At the ML-r2SCAN meta-GGA level, PdCu deposited on Si (111) shows a γ_int of -1.10 J/m².
According to ML-r2SCAN+rVV10, ML Bi2Te3 on a TiTe2 electrode has a rigid work of separation of 0.25 J/m².